These calculated values have been blurred a little, so none is exact.

Based on approximate r2SCAN meta-GGA, the upper-bound estimate of the (2 0 -1) in-plane migration energy barrier for C migration by the vacancy mechanism in Ga2O3 (C2/m, β-phase, on O's site, paired with a vacancy of O, charge 0) is estimated at about 2.7 eV.
According to approximate r²SCAN+rVV10 with HSE06 band edges, the CBO (Ag<sub>2</sub>ZnSiS<sub>4</sub> relative to Bi<sub>2</sub>O<sub>2</sub>Te) for monoclinic Ag<sub>2</sub>ZnSiS<sub>4</sub> (010) on top of tetragonal Bi<sub>2</sub>O<sub>2</sub>Te (101) equals about 1.89 eV.
Approximate r2SCAN meta-GGA predicts the vacancy formation energy E<sub>f</sub> for vacancy-assisted diffusion of substitutional Nb on Pt sites in Pt (remark: The lowest form has the vacancy as far from the guest as the definition allows, so they may repel, and be kept together only by the definition) to be about 0.20 eV.
When Si0.34375Ge0.65625/Si0.875Sn0.125 on Si0.25Ge0.75(001) is treated with approximate HSE06 with spin–orbit coupling, the CBO (Si<sub>0.875</sub>Sn<sub>0.125</sub> relative to Si<sub>0.34375</sub>Ge<sub>0.65625</sub>) is about -0.26 eV.
The approximate r²SCAN+rVV10 prediction for the unrelaxed interfacial cleavage energy of the Zn (10-10)–1L-arsenene interface is 0.51 J/m².
Based on approximate HSE06 hybrid DFT, the binding energy (energy cost of separating the pair) for E<sub>F</sub> at the VBM for the complex formed by an As substitutional and a S substitutional (AsC–SC) in C (Fd-3m) (remark: As_C–S_C(+3) may not be converged) is estimated at -3.6 eV.
For Sn<sub>i</sub> migration in β-Ga<sub>2</sub>O<sub>3</sub> (+4 charge state) (remark: r2SCAN's barrier changed by +0.36 eV from the smaller supercell to the larger, so it may not be converged in the cell's size; In r2SCAN a form with the displaced host atom further from the guest, or the host further rearranged, lies up to 0.5 eV below the lowest compact form), approximate r2SCAN meta-GGA gives the upper bound to the energy barrier for migration in three dimensions as about 2.2 eV.
With exchange and correlation described by approximate HSE06 with spin–orbit coupling, the CBO (InSb relative to Cd<sub>0.5625</sub>Mg<sub>0.4375</sub>Te) for the Cd<sub>x</sub>Mg<sub>1−x</sub>Te (x = 0.5625)/InSb heterojunction, coherently strained to (110)-oriented InSb (remark: this method failed a lab check: barrier for electrons) is about -0.85 eV.
In the case of a monoclinic MoTe<sub>2</sub> (001)/orthorhombic PdGe (111) junction, the interfacial work of separation from approximate r²SCAN+rVV10 is 1.15 J/m².
Approximate HSE06 with spin–orbit coupling | In0.875Ga0.125As0.8125P0.1875/In0.1875Ga0.8125As0.1875Sb0.8125 on GaSb(001) | CBO (In<sub>0.1875</sub>Ga<sub>0.8125</sub>As<sub>0.1875</sub>Sb<sub>0.8125</sub> relative to In<sub>0.875</sub>Ga<sub>0.125</sub>As<sub>0.8125</sub>P<sub>0.1875</sub>) | about 0.52 eV
System: a bilayer with PtSTe on top of Mo<sub>x</sub>W<sub>1−x</sub>Se<sub>2</sub> (x = 0.5) (remark: this method failed a lab check: barrier for holes); functional: approximate r²SCAN+rVV10 with HSE06 band edges; VBO (Mo<sub>0.5</sub>W<sub>0.5</sub>Se<sub>2</sub> relative to PtSTe): -0.67 eV.
Evaluating the CBO (GaAs relative to TiS<sub>3</sub>) for F-43m GaAs(110) on P21/m TiS3(001) with approximate r²SCAN+rVV10 with HSE06 band edges gives about 0.97 eV.
The approximate HSE06 hybrid DFT number for the energy change on moving the impurity from the main interface site to the Ge site in the bulk of Si<sub>0.5</sub>Ge<sub>0.5</sub> of As_Ge or As_Si at the Si<sub>0.5</sub>Ge<sub>0.5</sub>/Ge(001) heterointerface (1.55·10¹⁴ at./cm²) (remark: the alloy is an ordered stand-in) is 0.0 eV.
